Output of a DFT surrogate (not first-principles results):

Within ML-PBEsol + SOC, SrZnC [P6₃/mmc] is found to have a room-temperature resistivity of 35.1 μΩ cm.
Within ML-DFT (r2SCAN), the (100) surface of Nb5Se4 [I4/m] is found to have an E_vac − E_F of 3.92 eV.
Within ML-r2SCAN+rVV10 with HSE06 band edges, Cr_Si in Ag₂MgSiTe₄ [I4̄2m] (remark: further charges may be stable) is found to have a (0/1-) defect level above the top of the valence band of 0.80 eV.
Within ML-DFT (r2SCAN), RhPTe [Pbca] is found to have an electronic dielectric constant of 20.3.
C₆H₂PO₂F₅ [P2₁] was studied in ML-DFT (r2SCAN) (remark: without LO-TO splitting), where its highest optical phonon frequency at Γ equals 2664 cm^-1.
Within ML-HSE06 + SOC, the interface of Al₀.₇₅In₀.₂₅N with Ga₀.₇₅In₀.₂₅N on GaN(101̄0) (remark: this method failed a lab check) is found to have an E_c(In₀.₂₅Ga₀.₇₅N) - E_c(In₀.₂₅Al₀.₇₅N) of -0.65 eV.
Within ML-r2SCAN+rVV10 with HSE06 band edges, a film of Tl(0001) on BeAl₂O₄(101) (olivine structure) is found to have a Φ_Bn of 4.35 eV.
Within ML-r2SCAN+D4, a (001)-oriented surface of Sc₄GaS₃ [C2/m] is found to have an E_vac − E_F of 3.41 eV.
Within ML-r2SCAN+rVV10, a (221)-oriented surface of TiOS [P2₁3] is found to have a surface energy γ of 0.93 J/m^2.
In0.8125Ga0.1875As0.1875P0.8125/In0.75Al0.25As on InP(110) was studied in ML-HSE06 + SOC (remark: this method failed a lab check), where its E_v(In₀.₈₁₂₅Ga₀.₁₈₇₅As₀.₁₈₇₅P₀.₈₁₂₅) - E_v(In₀.₇₅Al₀.₂₅As) equals -0.30 eV.
LaAuGe2 [P-1] was studied in ML-DFT (r2SCAN), where its ΔE_f equals -0.71 eV per atom.
LiSrNiF₆ [P3̄1c] was studied in ML-r2SCAN+U, where its bulk modulus B_0 equals 62 GPa.
BaCu(CrO₄)₂ [R3̄] was studied in ML-r2SCAN+U and HSE06, where its electronic dielectric constant equals 4.00.
The Al_Zr + Zr_Al antisite pair in Zr₅Al₄ [P6₃/mcm] (charge: 0) was studied in ML-DFT (r2SCAN), where its formation energy of a pair of neighbouring anti-site defects equals 1.29 eV.
SrMg2SiF10 [R3] was studied in ML-DFT (r2SCAN) (remark: without LO-TO splitting), where its highest optical phonon frequency at Γ equals 737 cm^-1.
amorphous Si₂₆P₄.₉Zr₁.₆O₆₇.₅ was studied in ML-DFT (r2SCAN) (remark: a learned potential made the glass), where its static dielectric constant ε_0 equals 4.23.
crystalline Sn₃AlC₄ in contact with a-HfO₂ was studied in ML-DFT (r2SCAN) (remark: a learned potential made the glass; this method failed a lab check), where its gate electrode EWF equals 3.85 eV.
Within ML-r2SCAN+rVV10, a CoGe(001) (C2/m)/CdCl₂(0001) (R3̄m) junction, lattice match 2 (remark: this method failed a lab check) is found to have a work of separation of 0.48 J/m^2.
MnPa₂MoO₈ [I4̄m2] was studied in ML-hybrid DFT (HSE06), where its electronic dielectric constant equals 5.37.
Within ML-DFT (r2SCAN), CaCr₂N₃ [Immm] is found to have a bulk modulus B_0 of 167 GPa.
Within ML-DFT (r2SCAN), Ca₃TiIn₃Ga₉Ni₈Rh₃ [I4̄m2] is found to have a ΔE_f of -0.51 eV per atom.
A (101̄1)-oriented surface of Sc₈AsP₃Se₄ [R3̄m] was studied in ML-DFT (r2SCAN), where its surface energy γ equals 1.12 J/m^2.
Within ML-r2SCAN with HSE06 band edges, Si on Al's site in TlAlGeS3 [P21/m] (in the growth that favours it most) (remark: further charges may be stable) is found to have a formation energy with the Fermi level at midgap of 1.26 eV.
Within ML-HSE06 + SOC, the interface of GaAs with Ge₀.₉₀₆₂₅Si₀.₀₉₃₇₅ on In₀.₈₁₂₅Al₀.₁₈₇₅P(001) (remark: this method failed a lab check) is found to have an E_v(GaAs) - E_v(Si₀.₀₉₃₇₅Ge₀.₉₀₆₂₅) of -0.47 eV.
Within ML-r2SCAN with HSE06 band edges, Mn_Bi in Bi₃SbSe₄S₄ [Cm] (remark: further charges may be stable) is found to have a (0/1-) defect level above the top of the valence band of 0.49 eV.
Within ML-r2SCAN+rVV10, the 1L-GaTe/Mg(0001) interface is found to have a W_ad (unrelaxed) of 0.23 J/m^2.
A (011̄2)-oriented surface of La₄Ge₃S₁₂ [R3c] (from the bulk band edges) was studied in ML-DFT (r2SCAN), where its E_vac − E_VBM equals 5.97 eV.
Within ML-r2SCAN+rVV10, Pd₄Ag₇Y [P1] is found to have a bulk modulus B_0 of 128 GPa.
Within ML-DFT (r2SCAN), tantalum oxyphosphate (TaO(PO₄)) [Cc] is found to have a bulk modulus B_0 of 81 GPa.
Within ML-DFT (r2SCAN), YNbO4 [I41/a] is found to have a static ε_r of 19.1.
Ti₄N₅ [I4/m] was studied in ML-DFT-PBEsol, where its room-temperature resistivity equals 56 μΩ cm.
Within ML-r2SCAN+U, YMgGaPbO₆ [R3̄] is found to have an effective hole mass of 3.8 mₑ.